{"formula": "Y8C3O2", "sg": "C2/m", "xc": "ML-DFT-r2SCAN", "mean sound speed [km/s]": 3.69}